compound	theory	remark	effective work function [eV]
V/a-HfSiO₄	ML-r2SCAN meta-GGA	a learned potential made the glass; this method failed a lab check	4.1
largely disordered PtPd on amorphous ZrO2 with 4.5 O/nm² between them	ML-r2SCAN meta-GGA	a learned potential made the glass; this method failed a lab check	5.9
Pt₃Ti/a-SiO₂	ML-r2SCAN meta-GGA	a learned potential made the glass; this method failed a lab check	4.7
largely disordered Ca₃Ir/a-HfO₂, with 7 O/nm² at the interface	ML-r2SCAN meta-GGA	a learned potential made the glass; this method failed a lab check	3.4